Read every value below as a machine-learned estimate of what the stated method would give, not as a calculation or measurement. Some random noise has been added.

If you need the binding energy (positive if they attract) (between neutral defects) for Br on O's site next to interstitial Zn in rutile TiO2 (P42/mnm), ML-estimated HSE06 hybrid DFT gives about -0.7 eV.
ML-estimated r2SCAN meta-GGA puts the interface segregation energy for a single S interstitial sitting between the NiGe film and the Si(111) surface (remark: an idealized interface) at -1.51 eV.
Modelling an interface between NiGa and Ge(001) containing Zn substituting for Ge (remark: an idealized interface) with ML-estimated r2SCAN meta-GGA, one finds that the segregation energy per dopant atom is -0.62 eV.
With exchange and correlation described by ML-estimated HSE06 hybrid DFT, the binding energy Eb for neutral pair from neutral constituents (energy released on pairing) for the complex formed by a substitutional Cd impurity at the Si site and a substitutional H impurity at the Ge site in zincblende Si0.5Ge0.5 (an ordered alloy) is about 1.9 eV.
The ML-estimated r2SCAN meta-GGA result for the solute segregation energy (energy with the dopant at its preferred interface site less that with it in the semiconductor) of interstitial Pt placed at the Zr₅Si₃-on-Si(111) interface (remark: an idealized interface) is -2.1 eV.
